Y2MgIr in P4/mmm, no. 123 by ML-DFT-r2SCAN -> predicted bandgap 0.0 eV
Ca2N/monolayer BiOI by ML-r2SCAN+rVV10 -> unrelaxed work of adhesion 1.4 J m-2
Sb6Sn7Si3P12 in C2, no. 5 by ML-r2SCAN+rVV10 -> shear modulus G 25 GPa
Ni(111)/aluminium diboride-type ScB2(10−11) stack by ML-r2SCAN+rVV10 (remark: this method failed a lab check) -> separation work 3.9 J m-2
Sn in R-3m, dilute As solute by ML-r2SCAN+rVV10 -> E_sol relative to the pure solute element 0.3 eV
TiAl on Ge(111) by ML-r2SCAN with HSE06 band edges (remark: this method failed a lab check) -> n-SBH 0.5 eV
ZrPd6Ga in P4/mmm, no. 123 by ML-DFT-r2SCAN -> shear modulus G 68 GPa
Pd2Cu5 in C2/m, no. 12, Cu_Pd + Pd_Cu antisite pair, charge: 0 by ML-DFT-r2SCAN -> close anti-site pair energy 0.0 eV
YCuOSe in P4/nmm, no. 129, C_{O} defect by ML-r2SCAN with HSE06 band edges (remark: further charges may be stable) -> (0/-) CTL above the VBM 0.7 eV
LiSc5W12O32(001) surface in P2/m, no. 10 by ML-DFT-r2SCAN -> surface energy σ 0.8 J m-2
Nb3Sn on CdSe(000-1) by ML-r2SCAN with HSE06 band edges (remark: this method failed a lab check) -> n-SBH 0.3 eV
ZnBeSi2N4 in I-4, no. 82 by ML-r2SCAN+rVV10 -> bulk modulus B 229 GPa
Na3Ca3AlP4 in P6_3mc, no. 186 by ML-HSEsol -> predicted bandgap 1.8 eV
SrNiAgGe in P4/nmm, no. 129 by ML-DFT-r2SCAN -> ΔHf -0.4 eV/atom
NbMn2B(010) surface in Pmmn, no. 59 by ML-DFT-r2SCAN -> surface energy σ 2.4 J m-2
HfTi4C5 in I4/mmm by ML-DFT-r2SCAN -> shear modulus G 192 GPa